N3Sn2Ge4 (C2/m) by ML-r²SCAN -> imaginary part of the interband dielectric function at 1.25 eV 7
Mo2Se5 (P3), selenium vacancy defect, at the allowed chemical potentials that minimize its formation energy by ML-r2SCAN+rVV10 with HSE06 band edges (remark: further charges may be stable) -> defect formation energy of the +2 charge state for EF at the valence band edge 1.5 eV
V6Ti5Ge (Immm) by ML-r²SCAN -> ρ0λ product 23 ×10⁻¹⁶ Ω m²
NdSbO4 (P21/c) by ML-r2SCAN+U -> zero-point energy 67 meV atom⁻¹
CaGaN (C2/m) by ML-r²SCAN -> resistivity × MFP along the best axis 23 ×10⁻¹⁶ Ω m²
CrRu2O5I (Pmn21) by ML-r2SCAN+U -> Curie–Weiss temperature -57 K
Fe(BH3)2Cl2 (P-1) by ML-r2SCAN+rVV10 -> estimated Eg (with SOC) 1.7 eV
Zr2CoRu (P4/mmm) by ML-r²SCAN -> energy of the lowest non-ferromagnetic order relative to the ferromagnetic state 15 meV per magnetic atom
Ca4Hf9As8Pd10PtRh2 (R3m) by ML-r²SCAN -> imaginary part of the interband dielectric function at 5 eV 10
C20H18Cl2O2Se2 (P-1) by ML-r2SCAN+rVV10 shifted to the HSE06 gap -> optical anisotropy Δn in the long-wavelength limit 0.4
Lu2SiSb4 (P-4m2) by ML-r2SCAN+rVV10 -> ħω_p (intraband, unscreened) 4.7 eV
Se2W3Rh (Cmmm) by ML-r²SCAN -> DOS(EF) 0.44 per eV per atom
KAl3(Se2O5)3(SeO3)2 (P1) by ML-r²SCAN -> electron mass parallel to the c-axis 7 mₑ
Ba6Mg6CdGe2Bi2 (Pmm2) by ML-r²SCAN -> vt 2.0 km/s
Ta(110) deposited on TaSi2(10−11) (C40 type) by ML-r2SCAN+rVV10 (remark: this method failed a lab check) -> Young–Dupré contact angle 59 deg
ErPrSb (I4/mmm) by ML-r²SCAN -> resistivity × MFP along the best axis 14 ×10⁻¹⁶ Ω m²
LiTiWO4 (P4122) by ML-r²SCAN -> energy of cohesion 6.1 eV per atom
PdIr5Sn4 (C2/m) by ML-r²SCAN -> C33 308 GPa
Hf15Zn2Cu9Ni3Ag3 (P4/mmm) by ML-r²SCAN -> calculated density 12 g cm⁻³
Bi2MnPd3O8 (P-1) by ML-r2SCAN+U -> ρλ figure of merit along the worst transport axis 187 ×10⁻¹⁶ Ω m²
Ba2Zn4Ge3Al (P-4m2) by ML-r²SCAN -> imaginary relative permittivity (2nk) at 633 nm 19
Er3Cu4Si4 (Immm) by ML-r²SCAN -> visible light transmission (VLT) through a 10 nm film 25 %
YHfCo4 (F-43m) by ML-r²SCAN -> ΔEf with SOC -0.1 eV per atom
SrAgBiSe3 (P21/m) by ML-r2SCAN+rVV10 and r2SCAN -> band center of the strongest IR absorption 90 cm-1